Machine-learning estimates, not calculations

[ML-estimated HSE] ferroelectric orthorhombic HfO2, interstitial H atom complexed with a Ti dopant on a Hf site (H_i–Ti_Hf) (remark: shallow levels aren't counted): ε(0/1+) − E_v = 3.44 eV